Learned estimates of DFT results for possibly hypothetical materials:

Ca5La5Ga2 (C2/m) by ML-DFT-r2SCAN -> D(EF) 0.8 per eV per atom
Sr8InGaAg4Pd2 (R-3m) by ML-DFT-r2SCAN -> D(EF) 0.61 per eV per atom
LaNbPt2 (P4/mmm) by ML-DFT-r2SCAN -> D(EF) 0.8 per eV per atom
Zr5Al2C3 (R-3m) by ML-DFT-r2SCAN -> D(EF) 0.27 per eV per atom
Pt3MgAs (P4mm) by ML-DFT-r2SCAN -> D(EF) 0.39 per eV per atom
ScZrP (I4/mmm) by ML-DFT-r2SCAN -> D(EF) 0.8 per eV per atom
Mg3HfIr8 (R3m) by ML-DFT-r2SCAN -> D(EF) 0.8 per eV per atom
Ga4BaLa (P6/mmm) by ML-DFT-r2SCAN -> D(EF) 0.41 per eV per atom